# A fitted model's guesses for materials that may not exist (not calculations)

When the (121) GaMnSe₃ surface in Pnma, No. 62 is calculated with ML-RPBE, the nitrogen adsorption energy calculated with the RPBE functional is 1.78 eV.

When the (1-10) Ag₈Zn₁₅Ga₈SnS₃₂ surface in P1, No. 1 is calculated with ML-DFT-r2SCAN, the surface energy γ is 0.44 J m-2.

We ran ML-DFT-HSE06 on AgInO(SeO₄) in C2/c, No. 15 and found that its electronic part of the relative permittivity (εel) is 3.45.

We ran ML-r2SCAN+rVV10 on a-Si₁₃Te₂₅Se₆₂ (at.%) (remark: a learned potential made the glass) and found that its energy of formation ΔEf is -0.09 eV/atom.

When a-Si₀.₄₁Al₀.₂₇Y₀.₂₆Ti₀.₀₆O₁.₀₆N₀.₄₅ is calculated with ML-DFT-r2SCAN (remark: a learned potential made the glass), the per-atom formation energy is -2.63 eV/atom.

We ran ML-r2SCAN, quasi-harmonic to first order on MgPdO₂ in P4₂/mmc, No. 131 and found that its mean linear thermal expansion coefficient at 300 K from r2SCAN is 4.9 ppm/°C.

We ran ML-DFT-r2SCAN on Cd₇Cu₆Si₃Te₃Se₁₃ in P-1, No. 2 and found that its compression modulus is 51.6 GPa.

When CaLaRhPt in Amm2, No. 38 is calculated with ML-DFT-r2SCAN, the ΔEf is -0.88 eV/atom.

When the (0001) InAsTe surface in R-3m, No. 166 is calculated with ML-r2SCAN+D4, the surface energy γ is 0.10 J m-2.

When In(SH)Se in Cmc2₁, No. 36 is calculated with ML-r2SCAN+rVV10, the lattice contribution to the thermal conductivity at 300 K (directional average, single isotope per element, r2SCAN + BTE) is 3.9 W/(m·K).

When ScPd₂Ga/AlGaN₂ (10-10) is calculated with ML-r2SCAN with HSE06 band edges (remark: this method failed a lab check), the electron injection barrier is 1.70 eV.

When PbMg38O39 in P4/n is calculated with ML-DFT-r2SCAN, the low-frequency dielectric constant is 13.0.